compound  space group  system  theory  remark  result
La8 Ru5 Zn1 (010) surface  Pmmm  -  ML-r²SCAN  -  specific surface energy 0.80 J/m2
Ag3 La2 Pt1  Pmm2  -  ML-r²SCAN  -  bulk modulus K 71 GPa
Cu2 F6 Ti1  P-6m2  -  ML-r²SCAN  -  predicted band gap Eg 0.64 eV
Co3 Cu3 N4 O3 Sr6 Y5  P4mm  -  ML-r²SCAN  -  Drude plasma frequency 1.90 eV
Te2Se  P63mc  S on Se's site, in the growth that favours it most  ML-r2SCAN+rVV10 with HSE06 band edges  further charges may be stable  defect formation energy E^f for a mid-gap Fermi level 0.13 eV
largely disordered BeIr on amorphous Al2O3  -  -  ML-r²SCAN  a learned potential made the glass  work per unit area to separate the interface without relaxation 2.69 J/m2
Cd3 Mg1 Se4  Pm  -  ML-r2SCAN+D4  -  shear elastic modulus 14.7 GPa
Cd3Te2O  Cc  O on Cd's site  ML-r2SCAN+rVV10 with HSE06 band edges  further charges may be stable  (+1/0) donor level above the valence band 0.37 eV
orthorhombic W2C(010) on a β-ThCl4(001) substrate  -  -  ML-r2SCAN+rVV10 with HSE06 band edges  this method failed a lab check  ΦBn 0.99 eV
amorphous Y29Ta26Ti24Zr21 oxide  -  -  ML-r2SCAN with HSE06's shift  a learned potential made the glass; this method failed a lab check  predicted Tauc gap 4.48 eV
C7 Sc8  Fm-3m  -  ML-GGA-PBEsol  -  room-temperature resistivity 78 micro-ohm cm
TiAl on an AlN(0001) substrate  -  -  ML-r2SCAN with HSE06 band edges  this method failed a lab check  ΦBn 2.97 eV